Learned estimates of DFT results for real and hypothetical materials (not calculations)

ML-r2SCAN meta-GGA run on GaTaO4 (space group #30) finished: minimum lattice thermal conductivity = 1.48 W/(m K)
ML-r2SCAN meta-GGA run on Y4GaZn3 (space group P4/mmm) (remark: probably metallic, and in good metals electrons carry most of the heat) finished: minimum lattice thermal conductivity = 0.690 W/(m K)
ML-r2SCAN meta-GGA run on Sc2Ir6P (space group Fm-3m) (remark: probably metallic, and in good metals electrons carry most of the heat) finished: minimum lattice thermal conductivity = 0.95 W/(m K)
ML-r2SCAN meta-GGA run on Zr2NbMn8Au (space group #156) (remark: probably metallic, and in good metals electrons carry most of the heat) finished: minimum lattice thermal conductivity = 0.95 W/(m K)
ML-r2SCAN+rVV10 run on AuSn5P4 (space group #139) (remark: probably metallic, and in good metals electrons carry most of the heat) finished: minimum lattice thermal conductivity = 0.641 W/(m K)
ML-r2SCAN meta-GGA run on V13Rh3 (space group #38) (remark: probably metallic, and in good metals electrons carry most of the heat) finished: minimum lattice thermal conductivity = 1.30 W/(m K)
ML-r2SCAN meta-GGA run on CaS4Si2 (space group #136) finished: minimum lattice thermal conductivity = 0.758 W/(m K)
ML-r2SCAN meta-GGA run on Ba5AgGa4 (space group #123) (remark: probably metallic, and in good metals electrons carry most of the heat) finished: minimum lattice thermal conductivity = 0.348 W/(m K)
ML-r2SCAN+rVV10 run on Ni5SiS2 (space group #139) (remark: probably metallic, and in good metals electrons carry most of the heat) finished: minimum lattice thermal conductivity = 1.00 W/(m K)
ML-r2SCAN+rVV10 run on Sc5Te6 (space group #12) (remark: probably metallic, and in good metals electrons carry most of the heat) finished: minimum lattice thermal conductivity = 0.587 W/(m K)
ML-r2SCAN+U run on InBF8 (space group #19) finished: minimum lattice thermal conductivity = 0.670 W/(m K)
ML-r2SCAN meta-GGA run on CaY4CuGe2PS7 (space group #2) finished: minimum lattice thermal conductivity = 0.819 W/(m K)
ML-r2SCAN+rVV10 run on YSb (space group Fm-3m) (remark: probably metallic, and in good metals electrons carry most of the heat) finished: minimum lattice thermal conductivity = 0.568 W/(m K)
ML-r2SCAN meta-GGA run on SrRu2GeGa (space group P-6m2) (remark: probably metallic, and in good metals electrons carry most of the heat) finished: minimum lattice thermal conductivity = 0.716 W/(m K)
ML-r2SCAN meta-GGA run on Sc3O2P2 (space group #1) finished: minimum lattice thermal conductivity = 1.26 W/(m K)
ML-r2SCAN meta-GGA run on RbTlF4 (space group P31) finished: minimum lattice thermal conductivity = 0.600 W/(m K)
ML-r2SCAN+U run on Nd3CeO7 (space group F-43c) finished: minimum lattice thermal conductivity = 1.02 W/(m K)
ML-r2SCAN+U run on Zn5OLa11 (space group R3m) (remark: probably metallic, and in good metals electrons carry most of the heat) finished: minimum lattice thermal conductivity = 0.380 W/(m K)
ML-r2SCAN+rVV10 run on In2Ge7Te5Ru (space group #11) finished: minimum lattice thermal conductivity = 0.474 W/(m K)
ML-r2SCAN meta-GGA run on TiNbRu2 (space group #166) (remark: probably metallic, and in good metals electrons carry most of the heat) finished: minimum lattice thermal conductivity = 1.12 W/(m K)
ML-r2SCAN+rVV10 run on C14H14CdCl2N2Si4 (space group P-1) finished: minimum lattice thermal conductivity = 0.774 W/(m K)
ML-r2SCAN meta-GGA run on Nd2Zr3N3 (space group #11) (remark: probably metallic, and in good metals electrons carry most of the heat) finished: minimum lattice thermal conductivity = 1.00 W/(m K)
ML-r2SCAN+rVV10 run on C10H7BiO (space group #2) finished: minimum lattice thermal conductivity = 0.668 W/(m K)
ML-r2SCAN meta-GGA run on Eu3Cu2Hf2As4 (space group #164) (remark: probably metallic, and in good metals electrons carry most of the heat) finished: minimum lattice thermal conductivity = 0.612 W/(m K)